Estimated by a model fitted to DFT

Task: estimate the ML-predicted DFT (r2SCAN) result for As_i migration in Si (silicon) (neutral charge state).
Answer: migration barrier 0.48 eV

Task: estimate the ML-estimated hybrid DFT (HSE06) result for As on Si's site next to Fe on Si's site in alpha-quartz SiO2 [P3221].
Answer: Eb for Fermi energy at mid-gap (> 0 is attractive) 1.34 eV

Task: estimate the ML-hybrid DFT (HSE06) result for a La–Zr defect pair (La_Ga–Zr_Ga) in GaAs (gallium arsenide).
Answer: Eb for Fermi energy at the conduction band edge (> 0 is attractive) 0.05 eV

Q: What does ML-DFT (r2SCAN) give for Cl migration by the interstitial mechanism in ZrO2 [P21/c] (monoclinic, charge +3)?
A: The migration barrier is 2.17 eV.

Task: estimate the estimated hybrid DFT (HSE06) result for a C–Pd defect pair (C_Si–Pd_Si) in 4H-silicon carbide [P6_3mc].
Answer: Eb for C_Si^0 + Pd_Si^2- → (C_Si-Pd_Si)^2- (> 0 is attractive) 0.15 eV

Task: estimate the ML-predicted hybrid DFT (HSE06) result for a F–Si defect pair (F_O–Si_O) in anatase titanium dioxide.
Answer: Eb for F_O^+ + Si_O^0 → (F_O-Si_O)^+ (> 0 is attractive) 0.27 eV

Q: What does surrogate hybrid DFT (HSE06) give for a Sr–Ta defect pair (Sr_Zr–Ta_Zr) in zircon-type ZrSiO4?
A: The Eb for Sr_Zr^2- + Ta_Zr^- → (Sr_Zr-Ta_Zr)^3- (> 0 is attractive) is -0.4 eV.

Q: What does surrogate hybrid DFT (HSE06) give for a Be–Li defect pair (Be_Ga–Li_Ga) in GaP (gallium phosphide) (remark: shallow levels aren't counted)?
A: The (0/-) charge transition level above the VBM is 0.14 eV.

Q: What does ML-hybrid DFT (HSE06) give for a B–Si defect pair (B_Zr–Si_Hf) in monoclinic HfZrO4 (HZO) [Pc] (chemically ordered alloy) (remark: shallow levels aren't counted)?
A: The (0/-) charge transition level above the VBM is 1.23 eV.

Task: estimate the ML-predicted hybrid DFT (HSE06) result for a Zr–Na defect pair (Zr_Al–Na_i) in sapphire (alumina) (remark: shallow levels aren't counted).
Answer: (+/0) charge transition level above the VBM 6.4 eV

Task: estimate the surrogate hybrid DFT (HSE06) result for a Sc–N defect pair (Sc_Hf–N_i) in monoclinic hafnium oxide (remark: shallow levels aren't counted).
Answer: (2-/4-) charge transition level above the VBM 3.94 eV

Task: estimate the ML-predicted hybrid DFT (HSE06) result for a Mn–Mn defect pair (Mn_La–Mn_La) in A-lanthanum oxide.
Answer: Eb for Mn_La^- + Mn_La^- → (Mn_La-Mn_La)^2- (> 0 is attractive) 0.21 eV

Q: What does ML-estimated hybrid DFT (HSE06) give for a Ti–C defect pair (Ti_Si–C_i) in beta-silicon nitride (remark: shallow levels aren't counted)?
A: The (0/-) charge transition level above the VBM is 3.18 eV.

Task: estimate the ML-predicted hybrid DFT (HSE06) result for In on Sn's site next to Sc on Sn's site in rutile SnO2 [P42/mnm].
Answer: Eb for In_Sn^0 + Sc_Sn^0 → (In_Sn-Sc_Sn)^0 (> 0 is attractive) 0.73 eV

Q: What does ML-predicted hybrid DFT (HSE06) give for V_O-mediated S_O diffusion in cubic Y2O3 (yttrium oxide) [Ia-3] (bixbyite, neutral charge state)?
A: The migration barrier is 2.88 eV.

Q: What does ML-predicted hybrid DFT (HSE06) give for a N–Zr defect pair (N_B–Zr_B) in h-boron nitride [P6_3/mmc]?
A: The Eb for neutral pair from neutral constituents (> 0 is attractive) is 1.82 eV.

Task: estimate the estimated DFT (r2SCAN) result for As_i migration in GaN (gallium nitride) (5+ charge state).
Answer: migration barrier 2 eV

Q: What does surrogate DFT (r2SCAN) give for S migration by the interstitial mechanism in SnO [P4/nmm] (tetragonal, charge 0)?
A: The migration barrier is 0.83 eV.

Q: What does ML-hybrid DFT (HSE06) give for a Pd–H defect pair (Pd_Ge–H_i) in Ge (germanium) (remark: shallow levels aren't counted)?
A: The (+/0) charge transition level above the VBM is 0.08 eV.

Q: What does surrogate hybrid DFT (HSE06) give for a vacancy–Cu defect pair (V_As–Cu_i) in CuAu-I ordered As2GaIn (chemically ordered alloy)?
A: The Eb for V_As^+ + Cu_i^+ → (V_As-Cu_i)^2+ (> 0 is attractive) is 0.29 eV.

Task: estimate the ML-estimated DFT (r2SCAN) result for H migration by the interstitial mechanism in Ga2O3 [C2/m] (β-phase, charge -1).
Answer: migration barrier 0.99 eV

Task: estimate the surrogate hybrid DFT (HSE06) result for Cr_i migration in cubic GeSi [F-43m] (ordered zinc-blende, 3+ charge state).
Answer: migration barrier 1.34 eV

Task: estimate the surrogate hybrid DFT (HSE06) result for an Al–Sb defect pair (Al_Sc–Sb_Sc) in cubic scandium oxide (remark: shallow levels aren't counted).
Answer: (0/2-) charge transition level below the CBM 0.69 eV

Task: estimate the ML-predicted hybrid DFT (HSE06) result for an As–Cl defect pair (As_Ti–Cl_i) in antiferrodistortive strontium titanate.
Answer: Eb for neutral pair from neutral constituents (> 0 is attractive) 0.71 eV

Q: What does ML-hybrid DFT (HSE06) give for a Hf–Sb defect pair (Hf_W–Sb_W) in 2H-tungsten diselenide (remark: shallow levels aren't counted)?
A: The (2-/3-) charge transition level above the VBM is 1 eV.

Task: estimate the ML-estimated hybrid DFT (HSE06) result for an Ag–Te defect pair (Ag_Zn–Te_S) in zincblende zinc sulfide [F-43m] (remark: shallow levels aren't counted).
Answer: (+/0) charge transition level below the CBM 2.8 eV

Task: estimate the ML-predicted hybrid DFT (HSE06) result for Br_i migration in hexagonal MoS2 (molybdenum disulfide) [P6_3/mmc] (bulk 2H, 3+ charge state).
Answer: migration barrier 1.13 eV

Task: estimate the estimated hybrid DFT (HSE06) result for a C–Fe defect pair (C_i–Fe_i) in cubic C (carbon) [Fd-3m].
Answer: Eb for C_i^0 + Fe_i^+ → (C_i-Fe_i)^+ (> 0 is attractive) 3.42 eV

Task: estimate the estimated hybrid DFT (HSE06) result for an Al–Zn defect pair (Al_In–Zn_Ga) in monoclinic InGaZnO4 (IGZO) [P2/m] (chemically ordered alloy) (remark: shallow levels aren't counted).
Answer: (+/0) charge transition level above the VBM 0.17 eV

Q: What does ML-predicted DFT (r2SCAN) give for Pt migration by the interstitial mechanism in Cu2O [Pn-3m] (cuprite, charge +1)?
A: The migration barrier is 0.74 eV.

Task: estimate the ML-hybrid DFT (HSE06) result for an As–Cu defect pair (As_S–Cu_i) in 2H-tungsten disulfide.
Answer: Eb for As_S^- + Cu_i^+ → (As_S-Cu_i)^0 (> 0 is attractive) 0.8 eV

Task: estimate the ML-predicted hybrid DFT (HSE06) result for a Ba–S defect pair (Ba_Ge–S_O) in α-quartz germanium dioxide [P3_121].
Answer: Eb for Ba_Ge^0 + S_O^0 → (Ba_Ge-S_O)^0 (> 0 is attractive) 2.82 eV